Approximate values from a learned model for possibly hypothetical materials.

ML-r2SCAN predicts that tetragonal Zr3ScN4 (P-4, tetragonal) has a formation enthalpy of -2.00 eV atom⁻¹. ML-r2SCAN+rVV10 with HSE06 band edges gives an In(101)/KCl(001) stack an n-type Schottky barrier height of 2.68 eV. ML-HSE06 on a learned potential's paths predicts that N migration by the vacancy mechanism in Be2GeON2 (P21) (charge: 2, path: the easiest) has a migration barrier E_m of 2.38 eV. ML-r2SCAN on a learned potential's paths predicts that Be migration by the vacancy mechanism in Be8Se7O (F-43m) (charge: 2, path: the easiest) has a migration barrier E_m of 1.45 eV. ML-r2SCAN predicts that monoclinic GaBeCuSe3 (P2_1, monoclinic) has an ε_elec from r2SCAN of 7.57. ML-r2SCAN gives monoclinic VTiLaO6 (Cm, monoclinic) a modulus of elasticity in shear of 44.3 GPa. ML-r2SCAN+rVV10 predicts that Ag3TeO3(OH) in bilayer form (remark: this method failed a lab check) has a work of adhesion of 0.450 J m-2. ML-r2SCAN+U gives Cd3Pd4O8 (P2/m) a formation enthalpy of -0.89 eV atom⁻¹. ML-r2SCAN gives tetragonal BeB2S4 (P4_2/m, tetragonal) an ε_inf of 5.13. ML-r2SCAN predicts that amorphous silicon lanthanum oxynitride (Si0.53La0.47O1.24N0.35) (remark: a learned potential made the glass) has a static k value of 15.6. ML-r2SCAN predicts that GdB3O6 (Cc) has a K_0 of 84 GPa. ML-RPBE gives a rhombohedral Mg17Zr2(11-20) slab (R-3m, rhombohedral) a RPBE-calculated hydrogen adsorption energy ΔE_H* of -0.55 eV. ML-r2SCAN predicts that a stack with a mixed oxide of ytterbium (75%) and neodymium (25%) between amorphous SiO2 and amorphous HfO2 (remark: a learned potential made the glass; this method failed a lab check; the HfO2 is largely crystalline) has a change in threshold voltage of -0.349 V. ML-RPBE gives the (11-20) surface of BaPtP (P-6m2) a RPBE-calculated hydrogen adsorption energy ΔE_H* of -0.29 eV. ML-r2SCAN+rVV10 with HSE06 band edges predicts that Pnma CoB(001) on R-3c LaAlO3(11-20) (remark: this method failed a lab check) has an n-type Schottky barrier height of 1.61 eV. ML-RPBE gives a tetragonal Tl7KSi4Te16(1 0 1) slab (P4/mmm, tetragonal) a RPBE-calculated nitrogen adsorption energy ΔE_N* of 1.47 eV. ML-HSE06 predicts that triclinic GdBiV5O18As (P-1, triclinic) has a predicted E_gap of 3.70 eV. ML-r2SCAN+rVV10 predicts that monolayer GaTe on Re(0001) has an energy per unit area to separate the interface into unrelaxed slabs of 1.16 J m-2. ML-r2SCAN+D4 predicts that monoclinic CuZnH4O4 (P2/c, monoclinic) (remark: without LO-TO splitting) has a highest Γ-point phonon frequency of 3695 cm^-1. ML-r2SCAN+rVV10 gives trigonal In3CdSr2 (P3m1, trigonal) a formation enthalpy of -0.54 eV atom⁻¹. ML-r2SCAN gives hexagonal CrBeY3S7 (P6_3, hexagonal) an electron band mass of 3.2 m_e. ML-r2SCAN with hybrid band edges predicts that amorphous Nb2Sn2O9 on 4H-SiC (remark: a learned potential made the glass; this method failed a lab check) has a conduction band offset ΔE_c (positive if lower in 4H-SiC) of -0.52 eV. ML-r2SCAN+rVV10 with HSE06 band edges gives SrH2(100) with a SnO2(110) overlayer a valence band offset ΔE_v (positive if lower in SrH2) of -1.34 eV. ML-r2SCAN gives orthorhombic NbTi15P8 (Pbcn, orthorhombic) a predicted E_gap of 0.00 eV. ML-r2SCAN+rVV10 gives V_{Se}[0] in monoclinic AlGa3Se6 (P2/m, monoclinic) (Se-rich regime) a formation enthalpy of 1.57 eV. ML-r2SCAN predicts that FeNiGe2 (I41md) has a K_0 of 133 GPa. ML-r2SCAN predicts that an orthorhombic Hf6Ge5(1 0 1) slab (Immm, orthorhombic) has a work function φ of 3.96 eV. ML-HSE06 gives N_{O} in MgO (magnesium monoxide) (remark: further charges may be stable) an E(0/1−) - E_VBM of 2.46 eV. ML-r2SCAN+rVV10 with HSE06 band edges predicts that GeS(100) with a LaOS(201) overlayer has a valence band offset ΔE_v (positive if lower in GeS) of -0.30 eV. ML-r2SCAN gives V_{C}[0] in cubic Sn7ScC8 (Fm-3m, cubic) (C-rich regime) a formation enthalpy of -0.39 eV. ML-HSE06 + SOC predicts that the Hg0.25Mg0.75S0.6875Te0.3125/GaSb heterojunction, (001) orientation, at the in-plane lattice constant of GaSb (remark: this method failed a lab check) has a conduction band offset ΔE_c (positive if lower in Hg0.25Mg0.75S0.6875Te0.3125) of 0.21 eV. ML-PBEsol+U predicts that cubic Cu3ZnO4 (Pm-3n, cubic) has a low-frequency dielectric constant of 13.9.